Estimated by a model fitted to DFT

crystal; symmetry; case; functional; remark; result
B4 ZnO; -; nearest-neighbor S_O–Cd_Zn pair; ML-predicted DFT-HSE06; -; binding energy (positive if they attract) (Cd_Zn(+1) + S_O(0) → Cd_Zn–S_O(+1)) 0.19 eV
monoclinic HfO₂; P2₁/c, #14; nearest-neighbor Na_Hf–K_Hf pair; ML-estimated DFT-HSE06; -; binding energy (positive if they attract) (K_Hf(-1) + Na_Hf(-1) → K_Hf–Na_Hf(-2)) 1.74 eV
diamond-cubic C; Fd-3m, #227; Ag interstitial migration, 2+ charge state; ML-DFT-HSE06; -; migration barrier 1.08 eV
cubic Y₂O₃; -; nearest-neighbor Mg_Y–C_O pair; estimated DFT-HSE06; -; binding energy (positive if they attract) (between neutral defects) 3.37 eV
diamond cubic Si; Fd-3m; Ag on Si's site next to interstitial Co; estimated DFT-HSE06; -; binding energy (positive if they attract) (Fermi level at the conduction band's bottom) 1.37 eV
alpha-Al₂O₃; R-3c, #167; nearest-neighbor Mnᵢ–Re_Al pair; ML-predicted DFT-HSE06; -; binding energy (positive if they attract) (Re_Al(+1) + Mn_i(+1) → Re_Al–Mn_i(+2)) 0.46 eV
diamond-cubic Ge; Fd-3m; N on Ge's site next to interstitial K; ML-predicted DFT-HSE06; -; binding energy (positive if they attract) (N_Ge(-1) + K_i(+1) → N_Ge–K_i(0)) 1.01 eV
quartz (SiO₂); P3₂21, #154; nearest-neighbor Sb_Si–F_O pair; ML-DFT-HSE06; shallow levels aren't counted; transition level above valence band (+2/0) 2.44 eV
α-quartz GeO₂; P3₁21, #152; Pd interstitial migration, 3+ charge state; ML-predicted DFT-HSE06; -; migration barrier 0.65 eV
zinc-blende GaAs; -; nearest-neighbor Kᵢ–Mg_Ga pair; surrogate DFT-HSE06; -; binding energy (positive if they attract) (Fermi level at mid-gap) 0.42 eV
Si2N2O; Cmc21; La on Si's site next to S on N's site; ML-estimated DFT-HSE06; shallow levels aren't counted; transition level above valence band (0/-2) 5.64 eV
HfZrO4; Pc; B on Hf's site next to Li on Zr's site, an ordered alloy; ML-predicted DFT-HSE06; shallow levels aren't counted; transition level above valence band (0/-1) 1.25 eV